Learned estimates of DFT results for real and hypothetical materials (not calculations)

1. non-crystalline In2O3–SnO2–ZnO–Ga2O3 (35.2 mol% In2O3, 43.7 mol% SnO2, 15.5 mol% ZnO, 5.6 mol% Ga2O3): ML-r2SCAN+rVV10 (remark: a learned potential made the glass) mass density (ρ) 6.59 g/cm3
2. Pr2Cr6TeSe2S9 in Pnma: ML-r2SCAN static relative permittivity 17.0
3. Li2Te(111) (Fm-3m)/CuAlS2(101) (I-42d): ML-r2SCAN+rVV10 with HSE06 band edges VBO (film relative to the substrate) 0.38 eV
4. Zr3Au/AlSb(001) Schottky contact: ML-r2SCAN interface energy 0.19 J m-2
5. interface between Mo(110) and monoclinic tungsten trioxide-type WO3(001): ML-r2SCAN+rVV10 with HSE06 band edges n-type SBH 0.07 eV
6. Nb15AlFe9Ni2W in P3m1, Al and Ni on each other's sites, charge: 0: ML-r2SCAN antisite pair formation energy (nearby sites) 0.05 eV
7. TiO2(112) (I41/amd)/La4Ti3O12(0001) (R-3): ML-r2SCAN+rVV10 with HSE06 band edges VBO (film relative to the substrate) -1.57 eV
8. Sr2Ga in C2/m, (131) surface: ML-r2SCAN E_ads(S) from r2SCAN -3.16 eV